| crystal | functional | remark | elastic modulus [GPa] |
|---|---|---|---|
| non-crystalline Ge14As46Se40 (at.%) | ML-r2SCAN+rVV10 | a learned potential made the glass | 19.9 |